{"formula": "amorphous Fe53B47", "xc": "ML-DFT-r2SCAN", "remark": "a learned potential made the glass; the modulus is about 15% above a fully relaxed glass's", "Young's modulus [GPa]": 240}
{"formula": "amorphous P0.82Y0.18O2.32", "xc": "ML-r2SCAN+rVV10", "remark": "a learned potential made the glass", "Young's modulus [GPa]": 56}